{"compound": "CaSeO4", "space_group": "P2/c, monoclinic", "method": "ML-r2SCAN+U", "shear modulus [GPa]": 45.3}
{"compound": "ScNi2B2", "space_group": "C2/c, monoclinic", "method": "ML-r2SCAN+rVV10", "shear modulus [GPa]": 82}
{"compound": "Ba8Fe2Ge6Pt3Au10", "space_group": "Pmmn, orthorhombic", "method": "ML-r²SCAN", "shear modulus [GPa]": 22.0}
{"compound": "LaSc5Ir4", "space_group": "P4/mmm, tetragonal", "method": "ML-r²SCAN", "shear modulus [GPa]": 53}